Approximate values from a learned model:

Calculations on In₈Ge₂As [C2/m] with ML-r2SCAN yield an Im ε_inter at ħω = 0.5 eV of 134.
With ML-r2SCAN+rVV10, we obtain for Ba₂Hf₇AlN₅ [Pnma] a B of 104 GPa.